Machine-learning estimates for real and hypothetical materials (not first-principles results):

## ZrSnO4 (P21/c), (001) surface
ML-r²SCAN results
tensile surface stress averaged over directions: 1.2 N/m

## antiperovskite Ti3AlN (110) on a cubic CoSi2 (111) substrate
ML-r2SCAN+rVV10 results
contact potential: -1.8 eV

## Zr4RhPt (I422)
ML-r²SCAN results
reflectance (450 nm): 55 %

## triclinic ZnGe2O5 (No. 2), O self-interstitial
ML-HSE results
remark: further charges may be stable
transition level below conduction band (+1/0): 2.9 eV

## orthorhombic Ca3Ru (No. 62)
ML-r²SCAN results
Debye temperature: 253 K

## Sr2YMoO6 (C2/m)
ML-r2SCAN+U results
gap slope with pressure: -6 meV/GPa

## orthorhombic ZnPtGa2 (No. 63), neutral missing Zn atom, under zinc-rich conditions
ML-r²SCAN results
change of net moment: 0.0 μB

## cubic Ac6Ho3Sn2GeSe2O2 (No. 225)
ML-r²SCAN results
universal anisotropy index: 0.25